a-Sb-Se-Si-Te (22 at.% Se, 15 at.% Si and 14 at.% Te, balance Sb) by ML-r2SCAN with HSE06's shift (remark: a learned potential made the glass; this method failed a lab check) -> estimated optical band gap E_g from the Tauc plot 0.5 eV
amorphous Mo oxide by ML-r2SCAN with HSE06's shift (remark: a learned potential made the glass; this method failed a lab check) -> estimated optical band gap E_g from the Tauc plot 3.9 eV
amorphous silicon lanthanum oxide (La/(Si+La) = 0.45) by ML-r2SCAN with HSE06's shift (remark: a learned potential made the glass; this method failed a lab check) -> estimated optical band gap E_g from the Tauc plot 6.4 eV
a-As-S (47 at.% S, balance As) by ML-r2SCAN with HSE06's shift (remark: a learned potential made the glass; this method failed a lab check) -> estimated optical band gap E_g from the Tauc plot 1.7 eV
a-Ge-S-Se (7 at.% S and 7 at.% Se, balance Ge) by ML-r2SCAN with HSE06's shift (remark: a learned potential made the glass; this method failed a lab check) -> estimated optical band gap E_g from the Tauc plot 0.4 eV
amorphous Hf84Sr9Si7 oxynitride with 9% N by ML-r2SCAN with HSE06's shift (remark: a learned potential made the glass; this method failed a lab check) -> estimated optical band gap E_g from the Tauc plot 4.5 eV
amorphous La68Nb32 oxide by ML-r2SCAN with HSE06's shift (remark: a learned potential made the glass; this method failed a lab check) -> estimated optical band gap E_g from the Tauc plot 4.7 eV
amorphous Si93Hf7 oxide by ML-r2SCAN with HSE06's shift (remark: a learned potential made the glass; this method failed a lab check) -> estimated optical band gap E_g from the Tauc plot 6.9 eV
amorphous silicon titanium aluminum oxide (Ti/(Si+Ti+Al) = 0.21, Al/(Si+Ti+Al) = 0.13) by ML-r2SCAN with HSE06's shift (remark: a learned potential made the glass; this method failed a lab check) -> estimated optical band gap E_g from the Tauc plot 4.7 eV
a-In-As-Ga-Se (32 at.% As, 18 at.% Ga and 17 at.% Se, balance In) by ML-r2SCAN with HSE06's shift (remark: a learned potential made the glass; this method failed a lab check) -> estimated optical band gap E_g from the Tauc plot 0.7 eV
a-Ge-Te-Sb (28 at.% Te and 23 at.% Sb, balance Ge) by ML-r2SCAN with HSE06's shift (remark: a learned potential made the glass; this method failed a lab check) -> estimated optical band gap E_g from the Tauc plot 0.3 eV
amorphous lanthanum hafnium boron oxide (Hf/(La+Hf+B) = 0.31, B/(La+Hf+B) = 0.15) by ML-r2SCAN with HSE06's shift (remark: a learned potential made the glass; this method failed a lab check) -> estimated optical band gap E_g from the Tauc plot 5.5 eV
a-Ge-Se-B (42 at.% Se and 12 at.% B, balance Ge) by ML-r2SCAN with HSE06's shift (remark: a learned potential made the glass; this method failed a lab check) -> estimated optical band gap E_g from the Tauc plot 0.8 eV
amorphous tungsten lead oxide (Pb/(W+Pb) = 0.27) by ML-r2SCAN with HSE06's shift (remark: a learned potential made the glass; this method failed a lab check) -> estimated optical band gap E_g from the Tauc plot 4.0 eV
a-ZrAlSiON (22.7 at.% Zr, 13.6 at.% Al, 1.5 at.% Si, 48.5 at.% O and 13.7 at.% N) by ML-r2SCAN with HSE06's shift (remark: a learned potential made the glass; this method failed a lab check) -> estimated optical band gap E_g from the Tauc plot 3.9 eV
a-SiTeON (32 at.% Si, 4 at.% Te, 48 at.% O and 16 at.% N) by ML-r2SCAN with HSE06's shift (remark: a learned potential made the glass; this method failed a lab check) -> estimated optical band gap E_g from the Tauc plot 4.2 eV
amorphous Si81B19 oxynitride with 42% N by ML-r2SCAN with HSE06's shift (remark: a learned potential made the glass; this method failed a lab check) -> estimated optical band gap E_g from the Tauc plot 5.2 eV
a-As-Sb-S-Te (26 at.% Sb, 24 at.% S and 21 at.% Te, balance As) by ML-r2SCAN with HSE06's shift (remark: a learned potential made the glass; this method failed a lab check) -> estimated optical band gap E_g from the Tauc plot 0.9 eV
amorphous Te44Bi28W14Sn14 oxide by ML-r2SCAN with HSE06's shift (remark: a learned potential made the glass; this method failed a lab check) -> estimated optical band gap E_g from the Tauc plot 3.6 eV
amorphous Ca71Nb19Ta10 oxide by ML-r2SCAN with HSE06's shift (remark: a learned potential made the glass; this method failed a lab check) -> estimated optical band gap E_g from the Tauc plot 4.7 eV
a-SiZrCaON (22.4 at.% Si, 11 at.% Zr, 4.6 at.% Ca, 43.4 at.% O and 18.6 at.% N) by ML-r2SCAN with HSE06's shift (remark: a learned potential made the glass; this method failed a lab check) -> estimated optical band gap E_g from the Tauc plot 4.1 eV
a-Se-As-Si (30 at.% As and 18 at.% Si, balance Se) by ML-r2SCAN with HSE06's shift (remark: a learned potential made the glass; this method failed a lab check) -> estimated optical band gap E_g from the Tauc plot 1.8 eV
In-Sn-Ga metallic glass (15 at.% Sn and 13 at.% Ga, balance In) by ML-r2SCAN with HSE06's shift (remark: a learned potential made the glass; this method failed a lab check) -> estimated optical band gap E_g from the Tauc plot 0.9 eV
a-Se-S-Si (31 at.% S and 26 at.% Si, balance Se) by ML-r2SCAN with HSE06's shift (remark: a learned potential made the glass; this method failed a lab check) -> estimated optical band gap E_g from the Tauc plot 2.4 eV
amorphous Ge30As26S44 by ML-r2SCAN with HSE06's shift (remark: a learned potential made the glass; this method failed a lab check) -> estimated optical band gap E_g from the Tauc plot 1.4 eV
a-SiBaON (33.8 at.% Si, 6.9 at.% Ba, 28.4 at.% O and 30.8 at.% N) by ML-r2SCAN with HSE06's shift (remark: a learned potential made the glass; this method failed a lab check) -> estimated optical band gap E_g from the Tauc plot 4.8 eV
a-Te-Se-As (32 at.% Se and 5 at.% As, balance Te) by ML-r2SCAN with HSE06's shift (remark: a learned potential made the glass; this method failed a lab check) -> estimated optical band gap E_g from the Tauc plot 0.6 eV
a-Se-As-Ta-Ge (24 at.% As, 12 at.% Ta and 12 at.% Ge, balance Se) by ML-r2SCAN with HSE06's shift (remark: a learned potential made the glass; this method failed a lab check) -> estimated optical band gap E_g from the Tauc plot 1.5 eV
amorphous tantalum titanium oxide (Ta0.85Ti0.15O2.425) by ML-r2SCAN with HSE06's shift (remark: a learned potential made the glass; this method failed a lab check) -> estimated optical band gap E_g from the Tauc plot 4.5 eV
a-Te-Ge-Si (30 at.% Ge and 18 at.% Si, balance Te) by ML-r2SCAN with HSE06's shift (remark: a learned potential made the glass; this method failed a lab check) -> estimated optical band gap E_g from the Tauc plot 0.7 eV
amorphous Si68Ni32 oxynitride with 28% N by ML-r2SCAN with HSE06's shift (remark: a learned potential made the glass; this method failed a lab check) -> estimated optical band gap E_g from the Tauc plot 4.3 eV
a-Te-Mo-Se (28 at.% Mo and 19 at.% Se, balance Te) by ML-r2SCAN with HSE06's shift (remark: a learned potential made the glass; this method failed a lab check) -> estimated optical band gap E_g from the Tauc plot 1.2 eV